Estimated by a model fitted to DFT

Calculations on AgMg(110)/litharge-type lead(II) oxide (001) with ML-r²SCAN+rVV10 (remark: this method failed a lab check: a work of adhesion's change between two substrates) yield an ideal work of separation (W_sep) of 0.46 J/m^2. Calculations on zirconium digermanide (010)/YGe(001) with ML-r²SCAN+rVV10 yield a separation work of 2.13 J/m^2. With ML-r²SCAN+rVV10, we obtain for SrZrN2(10-14)/magnesium iodide (0001) a separation work of 0.31 J/m^2. With ML-r²SCAN+rVV10, we obtain for beryllium(0001)/zirconia(101) (tetragonal zirconia type) (remark: this method failed a lab check: a work of adhesion's change between two substrates) an ideal work of separation (W_sep) of 1.36 J/m^2. With ML-r²SCAN+rVV10, we obtain for CuZn(110)/TiAl-terminated antiperovskite-type Ti3AlC(001) (remark: this method has passed no lab check, and failed one on pairs that react) an ideal work of separation (W_sep) of 2.72 J/m^2. With ML-r²SCAN+rVV10, we obtain for tantalum nitride (11-20) [P-6m2]/vanadium dihydride (110) a separation work of 3.16 J/m^2. Calculations on VRh3(110)/calcium orthostannate (101) with ML-r²SCAN+rVV10 (remark: this method failed a lab check: work of separation) yield a separation work of 2.54 J/m^2. With ML-r²SCAN+rVV10, we obtain for La10Si8O3(10-10)/NiMnSb(110) a separation work of 1.96 J/m^2. With ML-r²SCAN+rVV10, we obtain for LuPd(110)/sodium magnesium fluoride (001) (remark: this method failed a lab check: work of separation) a separation work of 0.92 J/m^2. Calculations on Pmmn Cu3Al(100) on R-3 MgTiO3(0001) with ML-r²SCAN+rVV10 (remark: this method failed a lab check: work of separation) yield a separation work of 0.91 J/m^2. With ML-r²SCAN+rVV10, we obtain for P63/mmc Ti(0001) on Pm-3m BaSnO3(110) (remark: this method failed a lab check: work of separation) a separation work of 4.08 J/m^2. Calculations on hexagonal cobalt(10-11)/Sr4P2O(101) with ML-r²SCAN+rVV10 (remark: this method failed a lab check: work of separation) yield a separation work of 1.84 J/m^2. With ML-r²SCAN+rVV10, we obtain for β-Co(111)/potassium bromate (11-20) (remark: this method failed a lab check: work of separation) a separation work of 3.52 J/m^2. With ML-r²SCAN+rVV10, we obtain for P63/m Nb3S4(10-10) on P42/mnm ZnF2(110) (remark: this method failed a lab check: work of separation) a separation work of 1.18 J/m^2. With ML-r²SCAN+rVV10, we obtain for HoTl(111)/ThCu2P2(0001) (remark: this method failed a lab check: work of separation) a separation work of 1.89 J/m^2. With ML-r²SCAN+rVV10, we obtain for P21 Te2O5(100) on P63/mmc Zr2N2S(0001) a separation work of 1.27 J/m^2.